ML-r²SCAN with HSE06 band edges gives O vacancy in Ca2Nb2O7 (C2/m) (remark: further charges may be stable) a transition level above valence band (0/-1) of 5.03 eV.
ML-DD-RSH-CAM predicts that an O vacancy defect in Lu2O2S (P-3m1) (remark: further charges may be stable) has a transition level above valence band (0/-1) of 4.54 eV.